A fitted model's guesses for real and hypothetical materials (not calculations):

1. WNbGaO6 in No. 47: ML-r²SCAN formation energy -2.31 eV/atom
2. Au2Pb on SiGe(110): ML-r²SCAN with HSE06 band edges (remark: this method failed a lab check) electron barrier 0.85 eV
3. Ba4BeCu4Hg7O16 in C2/c, (10-1) surface: ML-r²SCAN ionization energy 4.63 eV
4. EuBaI4 in No. 15, (111) slab, from the bulk band edges: ML-r²SCAN+rVV10 ionization energy 3.84 eV
5. KTaTeO6 in P41: ML-HSE predicted band gap 4.20 eV
6. amorphous Si78B22 oxynitride with 62% N: ML-r²SCAN (remark: a learned potential made the glass) static dielectric constant 6.24
7. B2GaSi in Amm2: ML-r²SCAN bulk modulus 138 GPa
8. Sr6LaPd17 in R3m: ML-r²SCAN predicted band gap 0.00 eV
9. Be2Si2As3P in No. 5: ML-r²SCAN mean linear thermal expansion at 300 K 5.1 ppm/K
10. amorphous Al2O3–crystalline Nb3MoC4 interface: ML-r²SCAN (remark: a learned potential made the glass; this method failed a lab check) effective work function 4.10 eV
11. Zn23Al3Y2Na in No. 194: ML-r²SCAN phonon-limited resistivity at 300 K 21.7 μΩ cm
12. In0.5625Al0.4375P/InAs0.4375P0.5625 on InP(001): ML-HSE06 + spin-orbit coupling (remark: this method failed a lab check) electron barrier from the first layer into the second -0.60 eV
13. As22La57W21 amorphous alloy: ML-r²SCAN with HSE06's shift (remark: a learned potential made the glass; this method failed a lab check) predicted Tauc gap 2.31 eV
14. V5MnTi15Hf3O24 in No. 189: ML-r²SCAN, from the Fermi surface mean plasma frequency 1.44 eV
15. MgHg3Sb2O9 in No. 42, Ga on the Sb site: ML-HSE (remark: further charges may be stable) transition level above valence band (0/-1) 0.60 eV
16. VZr3N4 in No. 221, N vacancy diffusion, path: the easiest: ML-r²SCAN on a learned potential's paths migration barrier 2.95 eV